# Properties predicted by machine learning for real and hypothetical materials (not calculations)

ML-r2SCAN+U shifted to the HSE06 gap predicts that Sr2Cu2MgF12 in P-1 has an estimated optical absorption onset relative to Eg of 0.070 eV.